Properties predicted by machine learning for known or invented materials (not first-principles results)

ML-HSE06 gives C3H4Cl2N4O4 (space group Cc, monoclinic) an estimated band gap of 3.61 eV.

ML-r2SCAN+rVV10 gives Os(0001) on Ta2Si(101) (CuAl2 structure) (remark: this method failed a lab check) a work of separation of 5.27 J/m².

ML-r2SCAN gives Sc2AlCoCu6 (space group R-3m, rhombohedral) a shear modulus of 44.8 GPa.

ML-r2SCAN+U predicts that Ba2MnUO6 (space group Fm-3m, cubic) (remark: without LO-TO splitting) has a highest zone-center phonon of 714 cm⁻¹.

ML-r2SCAN predicts that ScCo4CuIn2 (space group P4/mmm, tetragonal) has an estimated band gap of 0.00 eV.

ML-r2SCAN+rVV10 gives Na4Sr2CaPbCl12 (space group Pmma, orthorhombic) a hole mass of 3.21 m_e.

ML-r2SCAN gives TiCu2Al deposited on AlN (10-10) an interface energy of 2.05 J/m².

ML-r2SCAN+rVV10 predicts that Fm-3m PbTe (100) with a C2/m NbAs2 (20-1) overlayer (remark: this method failed a lab check) has a work of separation of 0.71 J/m².